# Machine-learning estimates for real and hypothetical materials (not first-principles results)

compound	space group	case	theory	remark	result
MoGaIr₆	No. 187	-	ML-r²SCAN	-	cell volume per atom 14.2 Å³ per atom
Y₁₂Lu₂NbSn₂Mo₃	No. 139	-	ML-r²SCAN	-	imaginary dielectric function ε_2 (interband only) at 2 eV 19.3
quicklime (CaO)	No. 62	(100) face	ML-r2SCAN+rVV10	-	energy of filled surface states above the top of the valence band 0.170 eV
ScO₂Zr₂N₅	No. 160	-	ML-r²SCAN	-	modulus of elasticity 159 GPa
TiCo₂CuSbIrPt₅	No. 2	-	ML-r²SCAN	-	g(E_F) 0.453 per eV per atom
GeIr₇	No. 225	-	ML-r²SCAN	-	C11 554 GPa
Sr2NiTeO6	P21/c	-	ML-r2SCAN+U	-	highest LO phonon frequency at Γ 745 cm-1
Mn5Si3-structured Ti₅Si₃(101̄0)/Sr(111) interface	-	-	ML-r2SCAN+rVV10	this method failed a lab check	metal–substrate work of adhesion W_a (not exceeding 2σ_metal) 0.85 J/m²